Surrogate-model predictions

{"formula": "bixbyite Y2O3", "case": "diffusing Na interstitials [+1]", "xc": "ML-estimated HSE06", "rate-limiting migration barrier [eV]": 1.3}
{"formula": "cubic AlAs", "case": "nearest-neighbour configuration of one N atom in an interstitial position and Si on the Al sublattice", "xc": "ML-predicted HSE06", "remark": "shallow levels aren't counted", "+1/0 level relative to the VBM [eV]": 0.3}
{"formula": "baddeleyite-type HfO2", "case": "pair made of a vanadium interstitial defect and a Hf-site vacancy", "xc": "surrogate hybrid DFT (HSE06)", "association energy (Fermi level at the conduction band minimum, > 0 is attractive) [eV]": 0.8}
{"formula": "4H-carborundum", "case": "Si-site vanadium paired with C-site W", "xc": "ML-HSE", "remark": "shallow levels aren't counted", "transition level above valence band (+3/+2) [eV]": 0.14}
{"formula": "alpha-quartz GeO2", "case": "complex of a Hf_Ge substitution and a sodium interstitial", "xc": "estimated HSE06", "fixed-charge binding energy (q = -1) [eV]": 0.59}
{"formula": "diamond", "case": "extra K atom between lattice sites and an extra Co atom between lattice sites on neighbouring sites", "xc": "ML-estimated HSE06", "remark": "shallow levels aren't counted", "energy of the +2/+1 transition above the valence band top [eV]": 2.62}
{"formula": "fluorite CeO2", "case": "As_O-C_O complex", "xc": "ML-estimated HSE06", "complex binding energy, As_O(+1) + C_O(+4) → As_O–C_O(+5) [eV]": 2.27}
{"formula": "hafnon (HfSiO4)", "case": "Mg at a site normally held by Hf with one F atom in place of a host O atom as its nearest neighbour", "xc": "estimated HSE06", "remark": "shallow levels aren't counted", "E(-1/-3) − E_VBM [eV]": 6.42}
{"formula": "β-Si3N4", "case": "nearest-neighbor pair of a beryllium atom at an interstitial site and substitutional tin on the silicon sublattice", "xc": "surrogate HSE06", "remark": "shallow levels aren't counted", "E(+2/0) − E_VBM [eV]": 2.4}
{"formula": "zinc-blende GaP", "case": "V_P vacancy beside indium on the gallium site", "xc": "ML-predicted HSE06", "neutral binding energy [eV]": 0.77}
{"formula": "wurtzite AlN", "case": "first-neighbour pair formed by Nb on the Al sublattice and Zn at a site normally held by Al", "xc": "surrogate HSE06", "remark": "shallow levels aren't counted", "location of ε(0/-1) above the valence band edge [eV]": 4.42}
{"formula": "fluorite CaF2", "case": "complex of a single Na atom replacing Ca and Mn at a site normally held by Ca at nearest-neighbour separation", "xc": "surrogate HSE06", "binding energy (positive if they attract) (Mn_Ca(+1) + Na_Ca(-1) → Mn_Ca–Na_Ca(0)) [eV]": 0.6}